Estimates, from a fitted model

Answer: the room-temperature ML-estimated elastic constant C44 of Ge$_{0.7}$Sn$_{0.3}$ is 43 GPa.

# ML-estimated band-gap energy of Ba2LaGa0.06Bi0.94Te5: 0.92 electron-volts

Dy$_3$Nb$_{0.94}$V$_{0.06}$O$_7$ -> ML-estimated room-temperature thermal conductivity: 0.91 W/(m K)

Answer: the room-temperature ML-estimated elastic constant C12 of K$_3$TeCl$_7$ is 11 GPa.

CsTa3F16? ML-estimated index of refraction is 1.4.

We note that Sc$_{0.2}$K$_3$Bi$_{0.8}$Se$_3$ has an ML-estimated band gap of 1.4 electron volts.

Re: ML-estimated formation enthalpy per atom of K$_6$Yb$_4$Mo$_3$O$_{18}$
It's -2.80 eV/atom.

The room-temperature ML-estimated characteristic Debye temperature for LuMgPd$_4$ is approximately 296 kelvin.

The ML-estimated point of fusion associated with KCdI$_3$ is 720 K.

Q: What is the ML-estimated formation enthalpy of Hf$_{0.74}$Mo$_{0.26}$B$_2$?
A: -0.87 eV/atom.

- Ir6Ga32S21 [P31m]: ML-estimated c lattice parameter ~ 5.86 Å

Regarding KVTiO$_5$, its ML-estimated energy gap is 2.41 electron volts.